Estimates, from a fitted model

For each compound: ML-estimated work function [electron volts]; ML-estimated melting point [K]; ML-estimated Vickers hardness [GPa]; ML-estimated modulus of compression [GPa]; ML-estimated modulus of rigidity [gigapascals]
Fe2Hf3P: 3.9 2100 11.1 166 90
Cr0.1Fe0.9Se2: 4.9 1200 3.73 86 56
BaHoCd4Pt2: 3.4 1300 2.88 72 28
Ge4Hf5: 4.2 2300 6.9 143 80
Pm-3m Sr0.86La0.14B6: 2.8 2800 29.5 163 120
NaNiSb: 2.8 1000 2.73 44.9 20
NbNiP: 4.5 1900 8.8 213 100
Ce0.11Al0.89B6: 4.2 2100 24.4 174 130
HoB6: 4.6 2700 23.0 168 80
Te0.9Se0.1O3: 7.2 1100 8.2 95 90
Na0.985NiAs0.85S0.15: 2.4 1100 3.21 51 24
Cr0.06V0.94: 4.2 2000 2.89 170 45
Cs2I6Se: 5.0 710 0.66 12.3 5.7
PrB5.72O0.15: 3.0 2900 25.0 174 110
La0.8Ti0.2: 3.2 1100 0.67 32.0 16
Bi1.75Sb0.25Te2.75Se0.25: 5.1 850 0.79 38.3 19
OSi2: 4.4 1300 10.0 66 45
Sc8Se3: 3.3 1900 3.12 73 42
Al2Ge5: 4.5 740 3.95 69 40
Cl0.98Sn0.02: 5.8 200 0.444 6.0 3.2
CaTe6: 4.9 770 0.84 23.3 12
SSe2: 4.9 460 0.54 13.5 9
C4H4SrF2: 4.6 610 1.78 24.7 12
Co0.8Ni0.2N1.007: 5.0 1300 7.4 202 62